Machine-learning estimates, not calculations

According to estimated DFT-HSE06, a defect pair of an Y atom occupying a Hf lattice site and a Br atom occupying an O lattice site in baddeleyite-type hafnium dioxide has a binding energy (energy cost of separating the pair) for Br_O^••• + Y_Hf′ ⇌ (Br_O-Y_Hf)^•• of 1.02 eV.